Machine-learning estimates, not calculations

When RuIn3(101) (P42/mnm) on InGaP2(100) (P-4m2) [zincblende (110)] is calculated with surrogate r²SCAN+rVV10, the work of separation is 1.52 J/m².

When the La(001)/PbWO4(001) interface is calculated with surrogate r²SCAN+rVV10 (remark: this method failed a lab check: a work of adhesion's change between two substrates), the work of separation is 1.63 J/m².

We ran surrogate r²SCAN+rVV10 on Pm-3m YAg(110) on P63/mmc Co(0001) and found that its work of separation is 3.12 J/m².

When TiSi(210) (Pnma) on NbN(100) (Fm-3m) is calculated with surrogate r²SCAN+rVV10, the work of separation is 1.9 J/m².

When HgF2(111) (Fm-3m) on RbLuSe2(0001) (R-3m) is calculated with surrogate r²SCAN+rVV10, the work of separation is 0.8 J/m².

When SrPd2(111) (Fd-3m) on Nb2AlC(0001) (P63/mmc) is calculated with surrogate r²SCAN+rVV10, the work of separation is 2.78 J/m².

We ran surrogate r²SCAN+rVV10 on C2/m Ga2O3(100) on Pm-3m UO3(100) and found that its work of separation is 0.48 J/m².

When Bi2Ir2O7(110) (Fd-3m) on CoSi(110) (P213) is calculated with surrogate r²SCAN+rVV10, the work of separation is 2.32 J/m².

When TiO(201) (C2/m) on TiTc(110) (Pm-3m) is calculated with surrogate r²SCAN+rVV10, the work of separation is 3.25 J/m².

We ran surrogate r²SCAN+rVV10 on Fddd Sc2Se3(001) on F-43m ZnSe(110) and found that its work of separation is 0.96 J/m².

We ran surrogate r²SCAN+rVV10 on Cs2HgO2(101) (I4/mmm) on MgB4(100) (Pnma) and found that its work of separation is 1.25 J/m².

When LaCu2(10-11) (P6/mmm) on Y4C5(010) (Pbam) is calculated with surrogate r²SCAN+rVV10, the work of separation is 2.23 J/m².

We ran surrogate r²SCAN+rVV10 on Fm-3m Au(110) on P4/nmm AgLaOS(102) (remark: this method failed a lab check: work of separation) and found that its work of separation is 1.35 J/m².

When the CoAl(110)/β-gallia-type Ga2O3(100) interface is calculated with surrogate r²SCAN+rVV10 (remark: this method failed a lab check: a work of adhesion's change between two substrates), the work of separation is 0.87 J/m².

We ran surrogate r²SCAN+rVV10 on ScAs(100) (Fm-3m) on CdF2(110) (Fm-3m) (remark: this method failed a lab check: work of separation) and found that its work of separation is 1.43 J/m².

When P63/mmc Ti2GaC(0001) on F-43m ZnSe(110) is calculated with surrogate r²SCAN+rVV10 (remark: this method failed a lab check: work of separation), the work of separation is 2.74 J/m².

We ran surrogate r²SCAN+rVV10 on P63/mmc Sr(10-10) on Im-3m Li(100) and found that its work of separation is 0.72 J/m².

When NbRuSb(100) (F-43m) on SnF4(001) (I4/mmm) is calculated with surrogate r²SCAN+rVV10, the work of separation is 1.4 J/m².

We ran surrogate r²SCAN+rVV10 on Rh(111) (Fm-3m) on V5Si3(100) (I4/mcm) and found that its work of separation is 5.58 J/m².

When Rh2P(100) (Fm-3m) on ScAl3(100) (Pm-3m) is calculated with surrogate r²SCAN+rVV10, the work of separation is 6.17 J/m².

We ran surrogate r²SCAN+rVV10 on TiAlN2(001) (P4/mmm) [rock salt (100)] on Co(10-10) (P63/mmc) and found that its work of separation is 3.35 J/m².

We ran surrogate r²SCAN+rVV10 on Cd(10-10) (P63/mmc) on Cs2HgO2(110) (I4/mmm) (remark: this method failed a lab check: work of separation) and found that its work of separation is 0.54 J/m².

We ran surrogate r²SCAN+rVV10 on TiSi2(001) (Fddd) on Pt(100) (Fm-3m) and found that its work of separation is 5.11 J/m².

When Zn(0001) (P63/mmc) on CuBr(110) (F-43m) is calculated with surrogate r²SCAN+rVV10 (remark: this method failed a lab check: work of separation), the work of separation is 0.6 J/m².